A fitted model's guesses for known or invented materials (not calculations)

| Crystal | Space group | Functional | B0 [GPa] |
|---|---|---|---|
| OsBe3 | I4/mmm, No. 139 | ML-r2SCAN meta-GGA | 211 |
| Rh5AgIn6 | Pmmm, No. 47 | ML-r²SCAN+rVV10 | 159 |
| Zn3Ga5B2H27 | Amm2, No. 38 | ML-r²SCAN+rVV10 | 12.0 |
| NaUN2 | I41/amd, No. 141 | ML-r2SCAN meta-GGA | 113 |